A fitted model's guesses (not first-principles results)

When Zr(0001) on ZrO2(001) (tetragonal zirconia structure) is calculated with ML-r2SCAN+rVV10 with HSE06 band edges, the Schottky barrier to the conduction band is 1.0 eV. When TbPd2Ge2 (#139) is calculated with ML-DFT-r2SCAN, the heat of formation is -0.9 eV atom⁻¹. When a-AlLaSiBON (22.6 at.% Al, 11.5 at.% La, 4.7 at.% Si, 3.8 at.% B, 39.6 at.% O and 17.8 at.% N) is calculated with ML-DFT-r2SCAN (remark: a learned potential made the glass), the static k value is 14. We ran ML-DFT-r2SCAN on Bi3InO6 (#148) and found that its shear modulus is 31 GPa. When crystalline Ta3Be on amorphous ZrO2 with 7 O/nm² between them is calculated with ML-DFT-r2SCAN (remark: a learned potential made the glass; this method failed a lab check), the Φm,eff is 3.8 eV. When Ta14V2In3B8Pb3C6 (#139) is calculated with ML-DFT-r2SCAN, the predicted Eg is 0.0 eV. When a (0001)-oriented Ti3H5O surface (#164) is calculated with ML-DFT-r2SCAN, the surface energy is 0.1 J/m2. We ran ML-r2SCAN+rVV10 with HSE06 band edges on the Mo (110)/1L-SnSe junction (remark: this method failed a lab check) and found that its Schottky barrier to the conduction band is 0.7 eV.